Estimates for ideal, clean interfaces

* Sr₄P₂O(110) with a Hf₂Si(101) overlayer: surrogate r²SCAN+rVV10 (remark: this method failed a lab check: work of separation) separation work 1.16 J m-2